Machine-learning estimates, not calculations

3C-SiC, Be on Si's site next to Hf on Si's site by ML-HSE06 => binding energy (positive if they attract) (between neutral defects) 0.32 eV